Neither calculated nor measured, every value below is a machine-learned model's estimate of what the named method would find. Some random noise has been added.

Note on In on the Zn sublattice and the Br-on-Te substitution in adjacent positions in the ZnTe (F-43m) lattice: binding energy (separated minus paired, all defects neutral) with ML-predicted HSE06 is about 0.4 eV.
We consider Al at a site normally held by Ge at the Ge(111) face beneath a layer of Er5Si3 (remark: an idealized interface), for which the ML-predicted r2SCAN segregation energy per dopant atom is about -0.5 eV.
Note on an interstitial C atom added to a vacancy decorated with four Sn on adjacent substitutional sites in Si (Fd-3m): attachment energy (one extra neutral interstitial joining a neutral cluster, positive if bound) with ML-predicted HSE06 is about 3.87 eV.
For a system consisting of the In(101)-on-Al-ended Ti2AlN(0001) (211 MAX structure) interface carrying 13.1 atoms of C per square nanometre (remark: this method has passed no lab check, and failed one on pairs that react), the ML-predicted r2SCAN+rVV10 interfacial work of separation (both surfaces relaxed, impurity retained by the one that binds it more strongly) is 1.0 J/m².
Turning to Se occupying one O site immediately neighbouring one Na atom in an interstitial position in crystalline InGaZnO4, with Ga and Zn ordered in rows, the ML-predicted HSE06 neutral binding energy (referenced to the two isolated neutral defects, positive if pairing is favoured) amounts to about -0.2 eV.
Here the neutral complex binding energy for interstitial Ti in the first coordination shell of Ag at a site normally held by Ga in GaAs (F-43m) is given by ML-predicted HSE06 as 2.55 eV.
Next is Rh(111) in contact with Si-ended La2SiO5(010) (X1 oxyorthosilicate structure) across an interface containing 11.3 H atoms per square nanometre (remark: this method failed a lab check: a work of adhesion's change between two substrates), where ML-predicted r2SCAN+rVV10 puts the relaxed separation energy per unit area at 0.8 J/m².
Going by ML-predicted HSE06, the cumulative binding energy for a monovacancy with two N and two In substituted in its first shell in Ge (remark: all defects neutral) should be 4.45 eV.
For the nearest-neighbour pair of a single Mg atom replacing Ge and the Pt_Ge substitutional defect in SiGe, ordered as zinc blende (the real alloy is random), the pair binding energy (energy of the isolated neutral defects minus that of the neutral pair) expected from ML-predicted HSE06 is 0.52 eV.
With the ML-predicted r2SCAN functional, the interfacial segregation energy (energy at the preferred interface site, taking the semiconductor interior as zero) for In on the Si sublattice in the interfacial region of Y3Au2/Si(001) (remark: an idealized interface) works out to -1.40 eV.
The table lists the ML-predicted r2SCAN+rVV10 relaxed work of adhesion for the Ag(001)-on-ZrN(001) (rock salt structure) interface carrying S at 12.4 atoms per nm² (remark: this method has passed no lab check, and failed one on pairs that react) as 1.1 J/m2.
The predicted defect binding energy (pair and separate parts all uncharged, positive means bound) for one C atom in an interstitial position and Ca at a site normally held by Al in adjacent positions in the LaAlO3 (R-3c) lattice, using ML-predicted HSE06, is 1.5 eV.
Applied to the nearest-neighbour configuration of the Sc interstitial and one Li atom in place of a host In atom in zinc-blende InP, ML-predicted HSE06 gives the pair binding energy (neutral charge states, negative if unbound) as 2.5 eV.
